According to ML-r²SCAN+rVV10 with HSE06 band edges, 1L-Bi₂Se₃ on an As(01-12) electrode (remark: this method failed a lab check) has a barrier height ΦBn of -0.67 eV.

At the ML-r²SCAN+rVV10 with HSE06 band edges level, monolayer BiOI on Os(0001) (remark: this method failed a lab check) shows a barrier height ΦBn of -0.50 eV.

According to ML-r²SCAN+rVV10 with HSE06 band edges, 1L-WSi₂N₄ on a Ga(010) electrode (remark: this method failed a lab check) has a barrier height ΦBn of 1.43 eV.

At the ML-r²SCAN+rVV10 with HSE06 band edges level, monolayer SnSe2 on Ti3C2Cl2 (remark: this method failed a lab check) shows a barrier height ΦBn of 0.19 eV.

According to ML-r²SCAN+rVV10 with HSE06 band edges, monolayer MoS2 on Re(10-10) (remark: this method failed a lab check) has a barrier height ΦBn of 0.74 eV.

According to ML-r²SCAN+rVV10 with HSE06 band edges, 1L-ZrSe₂ on a Ni(111) electrode (remark: this method failed a lab check) has a barrier height ΦBn of 0.30 eV.

According to ML-r²SCAN+rVV10 with HSE06 band edges, 1L-WSe₂ on a Pt₃Sn(111) electrode (remark: this method failed a lab check) has a barrier height ΦBn of 0.97 eV.

At the ML-r²SCAN+rVV10 with HSE06 band edges level, 1L-PdSe₂ on a TaN(100) electrode (remark: this method failed a lab check) shows a barrier height ΦBn of 0.98 eV.

According to ML-r²SCAN+rVV10 with HSE06 band edges, 1L-ZrSe₂ on a PdTe₂ electrode (remark: this method failed a lab check) has a barrier height ΦBn of 0.26 eV.

At the ML-r²SCAN+rVV10 with HSE06 band edges level, monolayer phosphorene on As(0001) (remark: this method failed a lab check) shows a barrier height ΦBn of 0.61 eV.

According to ML-r²SCAN+rVV10 with HSE06 band edges, 1L-MoSe₂ on a Tl(0001) electrode (remark: this method failed a lab check) has a barrier height ΦBn of 0.36 eV.

According to ML-r²SCAN+rVV10 with HSE06 band edges, 1L-TiS₃ on a Hf(0001) electrode (remark: this method failed a lab check) has a barrier height ΦBn of -0.02 eV.

At the ML-r²SCAN+rVV10 with HSE06 band edges level, monolayer HfS2 on MoSi2(110) (remark: this method failed a lab check) shows a barrier height ΦBn of 0.27 eV.

At the ML-r²SCAN+rVV10 with HSE06 band edges level, monolayer arsenene on NiSi2(110) (remark: this method failed a lab check) shows a barrier height ΦBn of 0.68 eV.

According to ML-r²SCAN+rVV10 with HSE06 band edges, 1L-HfS₂ on a Rh(110) electrode (remark: this method failed a lab check) has a barrier height ΦBn of 0.57 eV.

According to ML-r²SCAN+rVV10 with HSE06 band edges, 1L-ZrSe₂ on a Zn(10-10) electrode (remark: this method failed a lab check) has a barrier height ΦBn of 0.26 eV.

According to ML-r²SCAN+rVV10 with HSE06 band edges, monolayer MoSi2N4 on PdTe2 (remark: this method failed a lab check) has a barrier height ΦBn of 1.09 eV.

According to ML-r²SCAN+rVV10 with HSE06 band edges, 1L-PtTe₂ on a Pt(110) electrode (remark: this method failed a lab check) has a barrier height ΦBn of 1.02 eV.

According to ML-r²SCAN+rVV10 with HSE06 band edges, monolayer MoSe2 on Ag(110) (remark: this method failed a lab check) has a barrier height ΦBn of 0.44 eV.

According to ML-r²SCAN+rVV10 with HSE06 band edges, 1L-PtSe₂ on an Ag(100) electrode (remark: this method failed a lab check) has a barrier height ΦBn of 0.75 eV.

According to ML-r²SCAN+rVV10 with HSE06 band edges, 1L-SnSe₂ on a Fe(110) electrode (remark: this method failed a lab check) has a barrier height ΦBn of 0.38 eV.

At the ML-r²SCAN+rVV10 with HSE06 band edges level, monolayer α-In2Se3 (octahedral In down) on Mo(111) (remark: this method failed a lab check) shows a barrier height ΦBn of -0.11 eV.

According to ML-r²SCAN+rVV10 with HSE06 band edges, 1L-arsenene on a Ga(010) electrode (remark: this method failed a lab check) has a barrier height ΦBn of 0.72 eV.

According to ML-r²SCAN+rVV10 with HSE06 band edges, 1L-α-In₂Se₃ (tetrahedral In down) on an As(0001) electrode (remark: this method failed a lab check) has a barrier height ΦBn of 0.57 eV.